Estimated by a model fitted to DFT

We ran ML-r2SCAN on Sb on interstitial sites [0] in BAs (zinc-blende) and found that its hopping barrier for long-range diffusion is 1.66 eV. We ran ML-r2SCAN on O migration by the vacancy mechanism in C in Fd-3m (diamond-cubic, on C's site, paired with a vacancy of C, charge 0) and found that its energy barrier for diffusion (excluding formation) is 6.34 eV. When Se_int carrying total charge 0 in Al2O3 in R-3c (corundum) is calculated with surrogate r2SCAN, the energy barrier for diffusion (excluding formation) is 1.61 eV. When mobile interstitial In [+3] in ZrO2 in P42/nmc (tetragonal) is calculated with ML-predicted HSE06, the activation energy for migration is 2.1 eV.